Learned estimates of DFT results for materials that may not exist:

According to ML-hybrid DFT (HSE06), Ga15H10N2S (space group P-1, No. 2) has a predicted band gap of 0.0 eV.
At the ML-hybrid DFT (HSE06) level, Cs4Cu2Cd5S8 (space group Pban) shows a predicted band gap of 2.7 eV.
At the ML-hybrid DFT (HSE06) level, Zn4NiTe5 (space group P1) shows a predicted band gap of 1.2 eV.
According to ML-hybrid DFT (HSE06), Ni2Al3O5(OH)3 (space group Cmce) has a predicted band gap of 5.2 eV.
According to ML-hybrid DFT (HSE06), C2H3CuN4S (space group P2_1/c, No. 14) has a predicted band gap of 3.6 eV.
According to ML-hybrid DFT (HSE06), CaBr2F8 (space group I422, No. 97) has a predicted band gap of 5.0 eV.
At the ML-hybrid DFT (HSE06) level, Bi4Ag3HO8 (space group C2/c, No. 15) shows a predicted band gap of 2.6 eV.
At the ML-G0W0 with spin-orbit coupling level, PuNa2GeO5 (space group P4/nmm, No. 129) shows a predicted band gap of 3.5 eV.
At the ML-hybrid DFT (HSE06) level, Zr4C2PCl2 (space group P63/mmc) shows a predicted band gap of 0.0 eV.
At the ML-hybrid DFT (HSE06) level, Sn3As2Te6 (space group P-1, No. 2) shows a predicted band gap of 0.2 eV.
According to ML-hybrid DFT (HSE06), KLa2AgS4 (space group R3c) has a predicted band gap of 2.8 eV.
At the ML-hybrid DFT (HSE06) level, CaSi2B2O8 (space group C2/m) shows a predicted band gap of 7.7 eV.